Predictions of a model fitted to DFT for real and hypothetical materials (not first-principles results):

- titanium (Ti) (space group No. 194), Ge as a dilute alloying solute: ML-r2SCAN meta-GGA enthalpy of dissolution of the solute from its elemental form -1.4 eV
- amorphous Se51Te33Ge16: ML-r2SCAN+rVV10 (remark: a learned potential made the glass) Young's modulus E 16 GPa
- amorphous Te46Ga32Sb22: ML-r2SCAN+rVV10 (remark: a learned potential made the glass) energy of formation ΔEf -0.2 eV atom⁻¹
- C10H8Br2MnN2 (space group No. 50): ML-HSE06 hybrid DFT high-frequency dielectric constant ε∞ 3.1
- Cs5LiCl6 (space group C2/m): ML-r2SCAN+rVV10 electron effective mass m* 0.4 m₀
- Y4Ni3Ge (space group Pmm2), (011) surface: ML-r2SCAN meta-GGA E_vac − EF 3.0 eV
- (112)-oriented La6Y3Cu4As6Ir2 surface (space group No. 115): ML-r2SCAN meta-GGA surface energy γ 1.0 J/m2
- C8H7NO6 (space group No. 11): ML-r2SCAN+rVV10 bulk modulus B0 22 GPa